ML-r2SCAN+rVV10 gives RuAl(110) in contact with SrMoO4(001) (remark: this method failed a lab check) an ideal work of separation (W_sep) of 0.93 J/m2.

ML-r2SCAN gives As10Mg4O45Sr6Ti5 (space group P2_1) a bulk modulus B of 82 GPa.

ML-r2SCAN gives Li5Zr7AgBi7S24 (space group P2/c) a shear modulus G of 20.5 GPa.

ML-r2SCAN with HSE06 band edges predicts that a vanadium atom occupying a Ga lattice site in Ba6GaN5 (space group P6_3/mcm) (at the defect's most favorable μ limit) (remark: further charges may be stable) has a defect formation energy with E_F halfway between the VBM and CBM of -0.09 eV.